Estimated by a model fitted to DFT

formula; system; method; activation energy for migration [eV]
4H-SiC; vacancy-mediated Fe_Si (V_Si partner), q = +3; ML-estimated HSE06; 5.48